Read every value below as a machine-learned estimate of what the stated method would give, not as a calculation or measurement. Some random noise has been added.

The short answer is that the ML-HSE06 binding energy (positive if they attract) (between neutral defects) for As replacing O neighboring Re replacing Hf (AsO–ReHf) in HfZrO4 (Pc, #7, an ordered alloy) is 1.30 eV.
In the ML-r2SCAN description of the O_i defect at an interface site in the Cr3Si (A15)/Si(001) stack (remark: an idealized interface), the dopant segregation energy is about -0.3 eV.
For the selenium-on-Si substitution at the interface of AlN0.14O1.29 on Si(001) (remark: an idealized interface; a learned potential made the glass), we find the ML-r2SCAN interface segregation energy to be -1.34 eV.
Method: ML-r2SCAN; property: interfacial segregation energy; structure: a single molybdenum interstitial at the buried interface of SiN0.52O1.22-covered SiGe(001) (remark: an idealized interface; a learned potential made the glass); value: -1.0 eV.
For reference, the ML-HSE06 pair binding energy (neutral defects, energy released on pairing) for the Pd_Ge–Ca_Si pair in zinc-blende Si₀.₅Ge₀.₅ (F4̄3m, no. 216, ordered alloy structure) is 1.8 eV.
ML-r2SCAN predicts the dopant segregation energy for interstitial cobalt at an interface site in the Pb/Si(001) stack (remark: an idealized interface) to be -1.5 eV.
